Calculated results with some random noise added

With approximate HSE06, we obtain for Mg at a Hf site next to substitutional Mg on the Hf sublattice in monoclinic HfO2 (space group P21/c) (remark: the host may rearrange around Mg_Hf–Mg_Hf(0)) a binding energy of the complex formed via Mg_Hf(0) + Mg_Hf(0) → Mg_Hf–Mg_Hf(0) of 0.91 eV.
With approximate HSE06, we obtain for Fe replacing an Al atom in wurtzite AlN (space group P63mc) a thermodynamic charge transition level (+1/0) from the valence band of 0.96 eV.
Calculations on the +4 state of W interstitial in TiO2 (space group I41/amd) (anatase) with approximate r2SCAN yield an activation energy for migration (in all three dimensions) of 2.07 eV.
With approximate HSE06, we obtain for C on N's site next to C on N's site in wurtzite GaN (space group P63mc) (remark: C_N–C_N(+4) may not be converged; the host may rearrange around C_N–C_N(+4)) a location of ε(+4/+2) above the valence band edge of -0.04 eV.
With approximate HSE06, we obtain for a single C vacancy in the first coordination shell of the As_Si substitutional defect in 4H-SiC a 0/-1 level, VBM-referenced of 1.69 eV.
With approximate HSE06, we obtain for the Ge_Si-V_O complex in quartz (SiO2) (space group P3221) (remark: Ge_Si–v_O(+2) may not be converged) a binding energy associated with Ge_Si(0) + v_O(+2) → Ge_Si–v_O(+2) of -0.11 eV.
With approximate HSE06, we obtain for a complex of Si on the Ge sublattice and the N_O substitutional defect at nearest-neighbour separation in rutile GeO2 (space group P42/mnm) (remark: N_O–Si_Ge(+5) may not be converged; N_O–Si_Ge(+4) has rearranged away from the named sites) a depth of the +5/+4 level below the CBM of 3.62 eV.
Calculations on the +1 state of As_int in ZnS (zinc-blende) with approximate r2SCAN yield a hopping barrier for long-range diffusion (in all three dimensions) of 0.59 eV.
Calculations on a complex of a Ca atom occupying an Al site and Ga at an Al site in alpha-Al2O3 with approximate HSE06 yield a Fermi-level-dependent binding energy at mid-gap of 0.02 eV.
With approximate HSE06, we obtain for an interstitial F atom immediately neighbouring the Y_Ca substitutional defect in CaF2 (space group Fm-3m) (remark: the host may rearrange around Y_Ca–F_i(-2); the host may rearrange around Y_Ca(-1)) a pair binding energy at total charge -2 of -0.46 eV.
With approximate HSE06, we obtain for a boron atom occupying a silicon site next to a Ti_Hf substitution in hafnon, HfSiO4 a binding energy for all-neutral constituents of 0.15 eV.
With approximate r2SCAN, we obtain for Ge migration by the vacancy mechanism in Co (space group P63/mmc) (hcp, on Co's site, paired with a vacancy of Co) a diffusion barrier (in all three dimensions) of 0.73 eV.
With approximate HSE06, we obtain for interstitial hydrogen beside a missing nitrogen atom in cubic BN (remark: v_N–H_i can rearrange into a lower defect; v_N can rearrange into a lower defect) a binding energy (positive if they attract) (between neutral defects) of 5 eV.
With approximate HSE06, we obtain for an empty S lattice site adjacent to one Re atom in place of a host W atom in bulk 2H-WS2 (remark: the donor level of Re_W is probably too deep) an energy lowering upon pairing, Re_W(0) + v_S(-1) → Re_W–v_S(-1) of 0.96 eV.
Calculations on Ca on La's site next to Hf on Al's site in rhombohedral LaAlO3 with approximate HSE06 yield a charge-conserving binding energy for Ca_La(0) + Hf_Al(+1) → Ca_La–Hf_Al(+1) of 0.65 eV.
Calculations on Al at a Zr site paired with a Si atom occupying a Hf site in HfZrO4 (space group Pc) (an ordered alloy) with approximate HSE06 (remark: some electrons of Al_Zr–Si_Hf(-2) may be the host's own) yield a complex binding energy, Al_Zr(-1) + Si_Hf(-1) → Al_Zr–Si_Hf(-2) of 0.24 eV.
With approximate HSE06, we obtain for a complex of the Sb_Si substitutional defect and C at an interstitial site at nearest-neighbour separation in Si-I a transition level above valence band (+1/0) of 1.09 eV.
With approximate HSE06, we obtain for beryllium at a gallium site next to magnesium at a gallium site in monoclinic Ga2O3 (remark: the host may rearrange around Be_Ga–Mg_Ga(+1)) a Fermi-level-dependent binding energy at the host's own trapped hole's level of 0.62 eV.
Calculations on the first-neighbour pair formed by O at an interstitial site and a single Ge atom replacing Si in beta-Si3N4 (space group P63/m) with approximate HSE06 yield a binding energy with pair and constituents neutral of 0.08 eV.
With approximate HSE06, we obtain for B on Mg's site next to interstitial H in rock-salt MgO (remark: at or just beyond a band edge in HSE06) a distance of the 0/-2 level below the conduction band of -0.13 eV.
Calculations on Ta_Zr + V_Zr complex [-3] in ZrO2 (space group P21/c) (monoclinic) with approximate r2SCAN yield a migration barrier (along [0 0 1]) of 3.31 eV.
With approximate HSE06, we obtain for a complex of substitutional Si on the Y sublattice and a H interstitial in bixbyite Y2O3 (remark: Si_Y–H_i(-2) has rearranged away from the named sites) a 0/-2 level relative to the VBM of 4.65 eV.
With approximate HSE06, we obtain for N substituting for O in the first coordination shell of the N-on-O substitution in zircon, ZrSiO4 a E_B (neutral) of 1.83 eV.
Calculations on Zn-site Sc with an adjacent Zn vacancy carrying total charge -1 in ZnTe (space group F-43m) (zinc-blende) with approximate r2SCAN yield a long-range migration barrier (in all three dimensions) of 1.42 eV.